Surrogate-model predictions

4H-SiC, complex of a Be atom at an interstitial site and a F_i interstitial; ML-HSE06; binding energy (positive if they attract) (Be_i(+2) + F_i(-1) → Be_i–F_i(+1)): 1.9 eV
monoclinic HfO2, Lu in interstitial configuration, q = +1; ML-estimated HSE06; rate-limiting migration barrier: 2.36 eV